Surrogate-model predictions

Within ML-HSE06, interstitial N paired with one Hf atom in place of a host W atom at nearest-neighbour distance in 2H-WS2 (remark: shallow levels aren't counted) is found to have a transition level above valence band (0/-1) of 0.34 eV.

Within ML-predicted HSE06, a complex of an interstitial Mn atom and Ag on the Y sublattice at nearest-neighbour separation in bixbyite Y2O3 (remark: shallow levels aren't counted) is found to have a -2/-3 ionization level above the VBM of 5.58 eV.

Within estimated HSE06, one F atom in place of a host O atom in the first coordination shell of P substituting for O in monoclinic HfO2 (P21/c) (remark: shallow levels aren't counted) is found to have a position of the +4/+2 level above the VBM of 2.13 eV.

The first-neighbour pair formed by C at an interstitial site and Mg substituting for Zr in baddeleyite (ZrO2) was studied in ML-HSE06 (remark: shallow levels aren't counted), where its location of ε(+4/+2) above the valence band edge equals 0.41 eV.

Substitutional In on the C site paired with P substituting for Si at nearest-neighbour distance in 4H-SiC was studied in estimated HSE06 (remark: shallow levels aren't counted), where its (+2/+1) level measured from the valence band maximum equals 0.42 eV.

Within ML-HSE06, a nearest-neighbor pair of sodium substituting for lanthanum and a Lu_La substitution in hexagonal La2O3 (remark: shallow levels aren't counted) is found to have a E(0/-2) − E_VBM of 1.21 eV.

A nearest-neighbor pair of a Ti_Zr substitution and Ag substituting for Hf in HfZrO4 (Pc) (an ordered alloy) was studied in ML-estimated HSE06 (remark: shallow levels aren't counted), where its transition level above valence band (-2/-3) equals 1.77 eV.

Within ML-HSE06, the C_O-Si_Sn pair in rutile SnO2 (P42/mnm) (remark: shallow levels aren't counted) is found to have a transition level above valence band (+4/+2) of 1.67 eV.

The nearest-neighbour pair of Sc substituting for Al and the Ta-on-Al substitution in wurtzite AlN was studied in estimated HSE06 (remark: shallow levels aren't counted), where its +1/0 level, VBM-referenced equals 4.23 eV.

A chlorine interstitial beside an iron atom occupying an aluminum site in zinc-blende AlAs was studied in estimated HSE06 (remark: shallow levels aren't counted), where its ε(0/-2) − E_V equals 1.67 eV.

The first-neighbour pair formed by Cl occupying one S site and the Ga-on-Mo substitution in bulk 2H-MoS2 was studied in estimated HSE06 (remark: shallow levels aren't counted), where its transition level above valence band (0/-1) equals 0.05 eV.

A complex of an Al_Sc substitution and a Sc vacancy in cubic Sc2O3 was studied in estimated HSE06 (remark: shallow levels aren't counted), where its transition level above valence band (0/-3) equals 1.85 eV.

Within ML-predicted HSE06, a complex of S at an O site and a Cr atom at an interstitial site in β-Ga2O3 (C2/m) (remark: shallow levels aren't counted) is found to have a +4/+3 ionization level above the VBM of 1.02 eV.

Na on Si's site next to interstitial F in alpha-quartz SiO2 (P3221) was studied in ML-predicted HSE06 (remark: shallow levels aren't counted), where its transition level above valence band (-1/-2) equals 3.08 eV.

The Hf_Ga substitutional defect as a nearest neighbour of a single P atom replacing Sb in zinc-blende GaSb was studied in ML-predicted HSE06 (remark: shallow levels aren't counted), where its 0/-1 level relative to the VBM equals 0.72 eV.

Within estimated HSE06, Al on Ge's site next to Be on Ge's site in quartz-type GeO2 (remark: shallow levels aren't counted) is found to have a (0/-1) level measured from the valence band maximum of 2.03 eV.